Rough figures, taken from calculations and perturbed at random.

For the E_rel (lowest found at r = 4.63 Å, q = -2, zero at the nearest pair) for a complex of gallium incorporated on the zirconium sublattice and nitrogen incorporated on the oxygen sublattice in monoclinic zirconia (P2_1/c), the approximate r²SCAN value is about -0.2 eV.
Estimated pairing energy (positive if bound) for F_O^+ + V_Hf^4- ⇌ (F_O-V_Hf)^3- for a complex of fluorine incorporated on the oxygen sublattice and a hafnium monovacancy in ferroelectric orthorhombic hafnium oxide (remark: F_O–v_Hf can rearrange into a lower defect; v_Hf(-4) may not be converged; v_Hf can rearrange into a lower defect) (approximate HSE): about 1.46 eV.
Our approximate r²SCAN estimate of the segregation energy from bulk Al0.25Ga0.75N for P in place of N at the interface of Al0.25Ga0.75N on GaN(0001) (0.71×10¹⁴ per cm²) is -0.4 eV.
What does approximate r2SCAN+rVV10 give for the unrelaxed work of adhesion of the Y(0001)/1L SnO contact? about 1.1 J m-2.
[approximate HSE] The pairing energy (positive if bound) for neutral pair from neutral constituents for Ca on La's site next to a vacancy of Al in rhombohedral LaAlO3 (R-3c) (remark: the host may rearrange around Ca_La–v_Al(0)) is 1.17 eV.
The short answer is that the approximate r²SCAN E_rel (lowest found at r = 4.67 Å, q = 0, zero at the nearest pair) for a complex of nitrogen incorporated on the oxygen sublattice and antimony incorporated on the tin sublattice in rutile tin dioxide is 0.63 eV.
Our approximate r²SCAN estimate of the segregation energy from bulk InP for interstitial F at the In0.5Al0.5As/InP(001) interface (1.43×10¹⁴ per cm²) is about -0.6 eV.
Our approximate r2SCAN with hybrid band edges estimate of the valence-edge offset (barrier for holes from the semiconductor into the insulator) for an a-Si0.6Hf0.4O2/InGaAs2 stack (remark: a learned potential made the glass; this method failed its lab check) is about 4.18 eV.
For C on O's site next to Sc on Hf's site in HfZrO4 (Pc, an ordered alloy), approximate PBE0 gives the pairing energy (positive if bound) for C_O^0 + Sc_Hf^- ⇌ (C_O-Sc_Hf)^- as about 0.23 eV.
Within the approximate r²SCAN approximation, the impurity energy difference (In0.25Ga0.75N bulk minus GaN bulk) for B replacing Ga or In at the interface of In0.25Ga0.75N grown on GaN(0001) (2.85×10¹⁴ per cm²) takes the value about -0.5 eV.
The VBO (film relative to the substrate) obtained with approximate r2SCAN+rVV10 with HSE06 band edges for BiFeO3(11-20) deposited on hexagonal Si3N4(10-10) is -1.09 eV.
Approximate HSE predicts the pairing energy (positive if bound) for C_O^+ + F_O^+ ⇌ (C_O-F_O)^2+ for a complex of carbon incorporated on the oxygen sublattice and fluorine incorporated on the oxygen sublattice in m-hafnium oxide to be -0.4 eV.
The approximate HSE data give the metastable (5+/4+) charge transition level below the CBM for a complex of arsenic incorporated on the germanium sublattice and nitrogen incorporated on the oxygen sublattice in rutile germanium dioxide (remark: As_Ge–N_O(+4) has rearranged away from the named sites; As_Ge–N_O(+4) may not be converged) as about 3.76 eV.
